Estimates, from a fitted model

# ML-estimated Youngs modulus [GPa]; ML-estimated thermal conductivity [W/(cm K)]; ML-estimated ΔH_f [eV/atom]; ML-estimated polycrystalline bulk modulus [GPa]
Mn₃.₈Sn₀.₂ 175 0.053 -0.04 123
AlBAu6S4 41.3 0.009 -0.23 61
Hf₀.₃Ti₀.₇ 118 0.18 -0.03 103
In5Pd4Pt 96 0.40 -0.63 130
Ti₂Ta 73 0.13 -0.02 124
AsAu3 (Pm-3m) 59 0.20 0.08 106
Ir₀.₂₈Os₀.₇₂ 612 0.77 -0.03 387
Ge₄BS₂N₅ 132 0.08 -0.37 81
Pt0.8Au0.2 167 0.48 0.05 260
Cu₆Ge₅ 123 0.37 -0.02 107
Gd2BaAl2O7 (I4/mmm) 241 0.031 -3.61 163
Mn₀.₈Zn₀.₂O 144 0.054 -1.96 142
WCu 249 0.56 0.17 231
Tc3V 296 0.20 -0.11 267